Learned estimates of DFT results for possibly hypothetical materials (not calculations).

ML-r²SCAN, quasi-harmonic to first order gives Bi6AuRh in C2/m a mean linear thermal expansion at 300 K by r2SCAN of 12.0 10⁻⁶/K.

ML-r²SCAN+rVV10, quasi-harmonic to first order predicts that Li2C2 in Immm has a mean linear thermal expansion at 300 K by r2SCAN of 26.9 10⁻⁶/K.